Surrogate-model predictions for real and hypothetical materials (not first-principles results).

| Crystal | Space group | Functional | Estimated VBM–CBM gap [eV] |
|---|---|---|---|
| K2CdTe2O6 | No. 166 | ML-r2SCAN | 3.97 |